Output of a DFT surrogate for possibly hypothetical materials.

ML-r²SCAN+rVV10 predicts that monoclinic GeSeS(10$\bar{1}$) surface [Pc] (from the bulk band edges) has an ionization potential (IP) of 6.37 eV.

ML-DFT-r2SCAN gives monoclinic Li$_{2}$CaMgTe$_{3}$ [C2/m] an incompressibility of 30.7 GPa.

ML-r²SCAN with HSE06 band edges gives the TaIr$_{3}$–InAlAs$_{2}$ (001) interface (remark: this method failed a lab check) an n-type barrier height of 0.65 eV.

ML-HSE06 with spin–orbit coupling predicts that InAs$_{1-x}$P$_{x}$ (x = 0.125)/In$_{0.625}$Al$_{0.375}$As$_{0.875}$P$_{0.125}$, pseudomorphic on In$_{0.625}$Al$_{0.375}$As(001) (remark: this method failed a lab check) has a valence-band edge of InAs$_{0.875}$P$_{0.125}$ above that of In$_{0.625}$Al$_{0.375}$As$_{0.875}$P$_{0.125}$ of 0.27 eV.